Estimates, from a fitted model

ML-estimated bulk modulus [GPa]
LaMg4Mn: 46
TiNbNiC: 200
Be2GeSiN4: 230
Yb2Sm2P2O11: 140
K3Ca2YO7: 62
Ba0.99Fe0.01CO3: 51
Ge3Bi2Sb4Se15: 35
IrSO: 190